Predictions of a model fitted to DFT for possibly hypothetical materials (not first-principles results):

[an ML model of a dielectric-dependent hybrid + SOC] β-AlGaO3/β-Al0.75Ga1.25O3 on β-Al1.5In0.5O3(010) (remark: this method failed a lab check): electron barrier from the first layer into the second = -0.3 eV
[an ML model of a dielectric-dependent hybrid + SOC] β-Ga1.25Al0.75O3/β-Ga0.75Al1.25O3 interface (substrate: β-AlGaO3(010)) (remark: this method failed a lab check): electron barrier from the first layer into the second = 0.5 eV
[an ML model of a dielectric-dependent hybrid + SOC] SrGeO3/PbZrO3 on SrGeO3(001) (remark: this method failed a lab check): electron barrier from the first layer into the second = 1.6 eV
[an ML model of a dielectric-dependent hybrid + SOC] PbZr0.75Ti0.25O3/SrZr0.25Hf0.75O3 on LaAl0.75Sc0.25O3(001) (remark: this method failed a lab check): electron barrier from the first layer into the second = 1.7 eV
[an ML model of a dielectric-dependent hybrid + SOC] CaTiO3/Ag0.5K0.5NbO3 interface (substrate: Ca0.5Pb0.5Sn0.5Ti0.5O3(001)) (remark: this method failed a lab check): electron barrier from the first layer into the second = -0.8 eV
[an ML model of a dielectric-dependent hybrid + SOC] β-Al1.25Ga0.75O3/β-Ga2O3 on β-Ga2O3(−201) (remark: this method failed a lab check): electron barrier from the first layer into the second = -1.0 eV
[an ML model of a dielectric-dependent hybrid + SOC] β-Ga2O3/β-Al0.75In0.5Ga0.75O3 interface (substrate: β-AlGaO3(001)) (remark: this method failed a lab check): electron barrier from the first layer into the second = 0.0 eV
[an ML model of a dielectric-dependent hybrid + SOC] LaSc0.25Al0.75O3/BiSc0.75Al0.25O3 interface (substrate: SrTiO3(001)) (remark: this method failed a lab check): electron barrier from the first layer into the second = -1.6 eV
[an ML model of a dielectric-dependent hybrid + SOC] KNbO3/Ca0.5Ba0.5HfO3 interface (substrate: NdScO3(001)) (remark: this method failed a lab check): electron barrier from the first layer into the second = 2.7 eV
[an ML model of a dielectric-dependent hybrid + SOC] Y0.5La0.5ScO3/Pb0.5Sr0.5HfO3 interface (substrate: BaSnO3(001)) (remark: this method failed a lab check): electron barrier from the first layer into the second = -1.0 eV
[an ML model of a dielectric-dependent hybrid + SOC] β-Al0.25In0.5Ga1.25O3/β-Al1.25In0.5Ga0.25O3 on β-Al0.25In0.25Ga1.5O3(010) (remark: this method failed a lab check): electron barrier from the first layer into the second = 0.7 eV
[an ML model of a dielectric-dependent hybrid + SOC] β-Al0.75In0.5Ga0.75O3/β-Ga1.25Al0.75O3 interface (substrate: β-Al1.25In0.25Ga0.5O3(010)) (remark: this method failed a lab check): electron barrier from the first layer into the second = 0.9 eV
[an ML model of a dielectric-dependent hybrid + SOC] Ag0.5K0.5SbO3/NaSb0.5Ta0.5O3 interface (substrate: Ba0.5Pb0.5TiO3(001)) (remark: this method failed a lab check): electron barrier from the first layer into the second = 2.9 eV
[an ML model of a dielectric-dependent hybrid + SOC] KNb0.25Ta0.75O3/PbHfO3 interface (substrate: SrTiO3(001)) (remark: this method failed a lab check): electron barrier from the first layer into the second = 0.5 eV
[an ML model of a dielectric-dependent hybrid + SOC] KSb0.75Ta0.25O3/KTaO3 interface (substrate: BaSn0.25Ti0.75O3(001)) (remark: this method failed a lab check): electron barrier from the first layer into the second = 1.2 eV
[an ML model of a dielectric-dependent hybrid + SOC] β-Al0.25In0.25Ga1.5O3/β-Ga0.5Al1.5O3 interface (substrate: β-Al0.25Ga1.75O3(−201)) (remark: this method failed a lab check): electron barrier from the first layer into the second = 1.1 eV
[an ML model of a dielectric-dependent hybrid + SOC] β-Ga2O3/β-Al0.25In0.5Ga1.25O3 interface (substrate: β-Al0.75Ga1.25O3(001)) (remark: this method failed a lab check): electron barrier from the first layer into the second = -0.3 eV
[an ML model of a dielectric-dependent hybrid + SOC] Sr0.5Ba0.5ZrO3/K0.5Ag0.5Nb0.5Sb0.5O3 interface (substrate: Ba0.5Sr0.5HfO3(001)) (remark: this method failed a lab check): electron barrier from the first layer into the second = -1.4 eV
[an ML model of a dielectric-dependent hybrid + SOC] β-Al0.75In0.5Ga0.75O3/β-AlGa0.5In0.5O3 interface (substrate: β-Al0.25Ga1.75O3(010)) (remark: this method failed a lab check): electron barrier from the first layer into the second = 0.1 eV
[an ML model of a dielectric-dependent hybrid + SOC] Bi0.5Y0.5GaO3/PbTiO3 interface (substrate: AgNb0.75Sb0.25O3(001)) (remark: this method failed a lab check): electron barrier from the first layer into the second = -1.6 eV
[an ML model of a dielectric-dependent hybrid + SOC] β-In0.5Al1.5O3/β-Ga1.5Al0.5O3 interface (substrate: β-Ga2O3(−201)) (remark: this method failed a lab check): electron barrier from the first layer into the second = -0.7 eV
[an ML model of a dielectric-dependent hybrid + SOC] PbTiO3/PbHfO3 on LaInO3(001) (remark: this method failed a lab check): electron barrier from the first layer into the second = 0.9 eV
[an ML model of a dielectric-dependent hybrid + SOC] PbGe0.25Zr0.75O3/KNbO3 interface (substrate: YLuO3(001)) (remark: this method failed a lab check): electron barrier from the first layer into the second = -1.1 eV
[an ML model of a dielectric-dependent hybrid + SOC] PbSnO3/Ba0.5Ca0.5TiO3 on AgNbO3(001) (remark: this method failed a lab check): electron barrier from the first layer into the second = -0.2 eV